Output of a DFT surrogate for known or invented materials (not simulated directly).

| Formula | Symmetry | System | Theory | Remark | Result |
|---|---|---|---|---|---|
| MoSeS (molybdenum sulfoselenide) | P-3m1 | As replacing Se (As_Se) | an ML model of the study of a defect (r²SCAN+rVV10, against HSE06's band edges) | further charges may be stable | ΔEf of the defect at midgap under optimal growth conditions for its formation 0.3 eV |
| Sr2V2O7 (distrontium divanadate) | C2/m | F replacing O (F_O), in the growth that favours it most | ML-r²SCAN with HSE06 band edges | further charges may be stable | defect formation energy with EF halfway between the VBM and CBM 0.4 eV |
| BiO3Y | Pnma | Mg replacing Y (Mg_Y), in the growth that favours it most | ML-r²SCAN with HSE06 band edges | further charges may be stable | defect formation energy with EF halfway between the VBM and CBM -0.2 eV |
| Al2O2S6TeV5 | C2 | O self-interstitial (O_i), in the growth that favours it most | ML-r²SCAN+rVV10 with HSE06 band edges | further charges may be stable | defect formation energy with EF halfway between the VBM and CBM 2.2 eV |
| AlVO4 | Cmcm | interstitial O, in the growth that favours it most | ML-r²SCAN with HSE06 band edges | further charges may be stable | defect formation energy with EF halfway between the VBM and CBM 3.3 eV |
| N2O2S3 | C2/c | interstitial H atom (H_i) | an ML model of the study of a defect (r²SCAN+rVV10, against HSE06's band edges) | further charges may be stable | ΔEf of the defect at midgap under optimal growth conditions for its formation 1.0 eV |
| AlCrS6Sc2 | R3 | interstitial Cl atom (Cl_i) | an ML model of the study of a defect (r²SCAN, against HSE06's band edges) | further charges may be stable | ΔEf of the defect at midgap under optimal growth conditions for its formation 3.2 eV |
| O19Sr4Ta6 | I23 | Ti replacing Ta (Ti_Ta) | an ML model of the study of a defect (r²SCAN, against HSE06's band edges) | further charges may be stable | ΔEf of the defect at midgap under optimal growth conditions for its formation 0.5 eV |
| Gd2GeO5 | Pnma | O vacancy, in the growth that favours it most | ML-r²SCAN with HSE06 band edges | further charges may be stable | defect formation energy with EF halfway between the VBM and CBM 0.8 eV |
| InBO3 (indium(III) borate) | C2 | interstitial H atom (H_i) | an ML model of the study of a defect (r²SCAN, against HSE06's band edges) | further charges may be stable | ΔEf of the defect at midgap under optimal growth conditions for its formation 0.3 eV |
| Sb2Te3 (diantimony tritelluride) | R-3m | Cr replacing Sb (Cr_Sb) | an ML model of the study of a defect (r²SCAN+rVV10, against HSE06's band edges) | further charges may be stable | ΔEf of the defect at midgap under optimal growth conditions for its formation 0.0 eV |
| As2Na4Zn | R-3m | Zn self-interstitial (Zn_i), in the growth that favours it most | ML-r²SCAN+rVV10 with HSE06 band edges | further charges may be stable | defect formation energy with EF halfway between the VBM and CBM 1.2 eV |
| Sr3Si2As4 | C2/c | interstitial H, in the growth that favours it most | ML-r²SCAN+rVV10 with HSE06 band edges | further charges may be stable | defect formation energy with EF halfway between the VBM and CBM 1.3 eV |
| PbTiO3 | I4/m | N on O's site, in the growth that favours it most | ML-r²SCAN with HSE06 band edges | further charges may be stable | defect formation energy with EF halfway between the VBM and CBM 2.7 eV |
| Ca11InSb9 | Iba2 | Zn on In's site, in the growth that favours it most | ML-r²SCAN+rVV10 with HSE06 band edges | further charges may be stable | defect formation energy with EF halfway between the VBM and CBM 0.0 eV |
| Ag2CdGeTe4 | Pmn21 | interstitial Br | an ML model of the study of a defect (r²SCAN, against HSE06's band edges) | further charges may be stable | ΔEf of the defect at midgap under optimal growth conditions for its formation 1.8 eV |